| Compound | Space group | Functional | Real relative permittivity (n² − k²) at 633 nm |
|---|---|---|---|
| Nb32VAgN33 | P3m1 | ML-r2SCAN meta-GGA | -0.9 |
| YAl4Ag | Cmmm | ML-r2SCAN meta-GGA | -6.9 |
| MgZrRh | No. 129 | ML-r2SCAN meta-GGA | 1.0 |
| Ga4BiSb3Pd24 | P4/mmm | ML-r2SCAN meta-GGA | -5.7 |
| LaHfBiRhAu2 | No. 1 | ML-r2SCAN meta-GGA | 7.4 |
| Sc6PSe5 | No. 12 | ML-r2SCAN meta-GGA | -1.8 |
| YMnGa | No. 29 | ML-r2SCAN meta-GGA | 0.2 |
| ZrMn7Al9NiIrRu2 | No. 65 | ML-r2SCAN meta-GGA | 0.5 |
| Na3BP | No. 63 | ML-r2SCAN meta-GGA | 2.4 |
| CaNiSn4 | No. 63 | ML-r2SCAN meta-GGA | -10.5 |
| CuGa2S | No. 166 | ML-r2SCAN meta-GGA | -3.8 |
| HfTaMn2 | No. 123 | ML-r2SCAN meta-GGA | 17.9 |